Machine-learning estimates, not calculations

zinc-blende InP (F-43m), V_In-Li_i complex by ML-predicted HSE06 → pair binding energy at total charge +1 0.28 eV
hexagonal La2O3 (P-3m1), Ge_La-Re_La pair by surrogate HSE06 (remark: shallow levels aren't counted) → position of the +3/+2 level above the VBM 3.16 eV
baddeleyite (ZrO2), C-on-O substitution next to one Li atom in an interstitial position by ML-HSE06 → pair binding energy (C_O(+4) + Li_i(+1) → C_O–Li_i(+5)) -0.24 eV
zircon, ZrSiO4, Ga_int(+1) by surrogate r2SCAN → activation energy for migration 0.23 eV